# Machine-learning estimates for possibly hypothetical materials

With ML-r2SCAN with HSE06 band edges, we obtain for Ti5Si3 on GaN(000-1) (remark: this method failed a lab check) an electron barrier of 0.80 eV.
With ML-r2SCAN, we obtain for crystalline Rh3Hf on amorphous ZrO2 with 2 O/nm² between them (remark: a learned potential made the glass) a unrelaxed work of separation of 3.74 J/m².
Calculations on the (010) surface of MgScTaAg (P2) with ML-r2SCAN yield a work function of 3.70 eV.
With ML-r2SCAN, we obtain for the (010) surface of V2TaN (Cmcm) a work function of 4.46 eV.
Calculations on the monolayer BiOCl/Rh(110) interface with ML-r2SCAN+rVV10 with HSE06 band edges (remark: this method failed a lab check) yield an electron barrier of -0.22 eV.
With ML-r2SCAN with HSE06 band edges, we obtain for the O-terminated diamond(001)/Hf<sub>2</sub>Ga interface (remark: this method failed a lab check) an electron barrier of 2.84 eV.
With ML-r2SCAN, we obtain for orthorhombic Ni<sub>5</sub>ThSi<sub>4</sub>O<sub>15</sub> (Cmm2) (temperature: 300 K) an isotopically pure lattice thermal conductivity of 4.3 W/(m K).
Calculations on the β-Ga<sub>2</sub>O<sub>3</sub>(100)/Mg<sub>2</sub>Cu interface with ML-r2SCAN yield an interface energy of -3.53 J/m².